ML-r2SCAN+rVV10 gives (C<sub>6</sub>H<sub>6</sub>O<sub>2</sub>)(C<sub>10</sub>H<sub>2</sub>Cl<sub>4</sub>) in P-1 a m<sub>h</sub>* of 6 m0.
ML-r2SCAN+rVV10 gives Ca<sub>8</sub>As<sub>4</sub>OF<sub>2</sub> in P321 a m<sub>h</sub>* of 0.7 m0.
ML-DFT-r2SCAN predicts that CrSiTe<sub>3</sub>O<sub>11</sub> in I-4 has a m<sub>h</sub>* of 7 m0.
ML-r2SCAN+rVV10 predicts that ordered RbI<sub>0.75</sub>Cl<sub>0.25</sub> in Cmmm has a m<sub>h</sub>* of 3.0 m0.
ML-DFT-r2SCAN gives ZnBi<sub>6</sub>O<sub>20</sub>Sb<sub>4</sub> in C222 a m<sub>h</sub>* of 6 m0.
ML-r2SCAN+rVV10 predicts that Al4GaTe8WS in Amm2 has a m<sub>h</sub>* of 2.6 m0.
ML-DFT-r2SCAN gives CsRb2SeF in Pna21 a m<sub>h</sub>* of 2.8 m0.
ML-r2SCAN+rVV10 gives Ga<sub>3</sub>Al<sub>12</sub>CaGeP<sub>17</sub> in I4mm a m<sub>h</sub>* of 0.9 m0.
ML-r2SCAN+U+rVV10 gives TiPaI<sub>6</sub> in P-31m a m<sub>h</sub>* of 14 m0.
ML-r2SCAN+U predicts that CoMg<sub>2</sub>SbO<sub>6</sub> in I4/mmm has a m<sub>h</sub>* of 2.4 m0.
ML-DFT-r2SCAN gives Ca3MoN4 in C2/c a m<sub>h</sub>* of 4 m0.
ML-r2SCAN+rVV10, averaged at 300 K gives AgGa<sub>7</sub>Se<sub>9</sub>S<sub>2</sub> in P6<sub>1</sub> a ⟨m<sub>h</sub>*⟩ of 2.1 m0.
ML-DFT-r2SCAN gives PdMgSrBa<sub>2</sub>O<sub>6</sub> in P2<sub>1</sub>/c a m<sub>h</sub>* of 4 m0.
ML-r2SCAN+rVV10 predicts that SbNS<sub>2</sub>Cl<sub>6</sub> in Immm has a m<sub>h</sub>* of 3 m0.
ML-DFT-r2SCAN predicts that Al<sub>2</sub>TiHfSi<sub>2</sub>O<sub>11</sub> in Pmn2<sub>1</sub> has a m<sub>h</sub>* of 3 m0.
ML-r2SCAN+rVV10 gives NdLi<sub>3</sub>OTeSe in P4/nmm a m<sub>h</sub>* of 0.6 m0.
ML-r2SCAN, averaged at 300 K, over all directions gives Mg<sub>27</sub>GeSeS<sub>27</sub> in F-43m a ⟨m<sub>h</sub>*⟩ of 4 m0.
ML-DFT-r2SCAN gives ZnGaIO6 in P-31c a m<sub>h</sub>* of 4 m0.
ML-r2SCAN+rVV10 predicts that Si<sub>28</sub>H<sub>22</sub>N<sub>4</sub>O<sub>2</sub> in P-1 has a m<sub>h</sub>* of 1.6 m0.
ML-DFT-r2SCAN gives Cs2RbTh6As9O36 in R-3c a m<sub>h</sub>* of 12 m0.
ML-r2SCAN+U predicts that Cu2ScCrO4 in P-3m1 has a m<sub>h</sub>* of 4 m0.
ML-DFT-r2SCAN predicts that PtSrS<sub>3</sub> in Cc has a m<sub>h</sub>* of 1.6 m0.
ML-DFT-r2SCAN gives NbPO<sub>4</sub> in Pnna a m<sub>h</sub>* of 2.9 m0.
ML-DFT-r2SCAN predicts that Y<sub>3</sub>AgLi<sub>2</sub>Se<sub>6</sub> in C2/m has a m<sub>h</sub>* of 0.7 m0.
ML-DFT-r2SCAN predicts that Al<sub>2</sub>HfLi<sub>2</sub>K<sub>6</sub>H<sub>18</sub> in P-1 has a m<sub>h</sub>* of 4 m0.
ML-r2SCAN+rVV10 gives AlGaBa<sub>2</sub>Te<sub>5</sub> in Cmc2<sub>1</sub> a m<sub>h</sub>* of 0.9 m0.
ML-r2SCAN+rVV10 predicts that NpY<sub>2</sub>Na<sub>2</sub>S<sub>6</sub> in C2/m has a m<sub>h</sub>* of 12 m0.
ML-r2SCAN+rVV10 gives VK<sub>3</sub>Te<sub>4</sub> in I-43m a m<sub>h</sub>* of 0.8 m0.
ML-HSE06 with spin-orbit coupling where it matters, averaged at 300 K, over all directions gives Mg2Ga2Se5 in P-3m1 (carriers: holes) a HSE06 mean hole effective mass m<sub>h</sub>* of 1.6 m0.
ML-DFT-r2SCAN predicts that Cs<sub>2</sub>LiLaB<sub>2</sub>O<sub>6</sub> in P2<sub>1</sub> has a m<sub>h</sub>* of 6 m0.
ML-r2SCAN+rVV10 gives Hf(TeO3)2 in P21 a m<sub>h</sub>* of 4 m0.
ML-DFT-r2SCAN gives SrSn4O9 in P321 a m<sub>h</sub>* of 10 m0.